Estimates from a network trained on simulations for materials that may not exist:

compound & symmetry & case & functional & remark & result \\
\hline
hexagonal Ca(OH)Cl & P6₃mc & (0001) surface, from the bulk band edges & ML-r²SCAN+rVV10 & - & ionization energy 8.1 eV \\
monoclinic LiC₂O₂ & C2/m & - & ML-r²SCAN+U & - & shear modulus 18 GPa \\
amorphous Y61Hf20Zr19 oxide & - & - & ML-r²SCAN with HSE06's shift & a learned potential made the glass; this method failed a lab check & predicted Tauc gap 5.3 eV \\
Y₂MoO₆(010) [C2/c]/CdTe(111)B [F4̄3m] interface, fit 2 & - & - & ML-r²SCAN+rVV10 & this method failed a lab check & work of separation 0.6 J/m² \\
HgCdO2 & R-3m & In on Cd's site & ML-DFT-HSE06 & further charges may be stable & transition level above valence band (+1/0) 1.8 eV \\
tetragonal Sc₂HfTaN₄ & P4/mmm & - & ML-DFT-r2SCAN & - & mean linear thermal expansion at 300 K 7 ppm/K \\
amorphous Ge48Si35Al17 oxide & - & - & ML-r²SCAN with HSE06's shift & a learned potential made the glass; this method failed a lab check & predicted Tauc gap 5.2 eV \\
tetragonal MgSc₂Se₄ & I4₁/a & pair of Mg_Sc and Sc_Mg antisite defects, charge: 0 & ML-r²SCAN+U & - & energy to exchange two nearby atoms 0.7 eV \\
HfPt7 & I4/mmm & (102) surface & ML-DFT-r2SCAN & - & work function 5.1 eV \\
monoclinic Sr₂InRuO₆ & P2₁/c & 300 K & ML-DFT-r2SCAN & - & isotopically pure lattice thermal conductivity 4 W/(m K) \\
amorphous 36Y₂O₃–52.9ZrO₂–11Nb₂O₅ (mol%) & - & - & ML-r²SCAN+rVV10 & a learned potential made the glass & density 5.3 g/cm³ \\
monoclinic ordered ZnTe₀.₅Se₀.₅ & Cm & Ni_Zn & ML-r²SCAN+rVV10 with HSE06 band edges & further charges may be stable & transition level above valence band (0/-1) 1.3 eV \\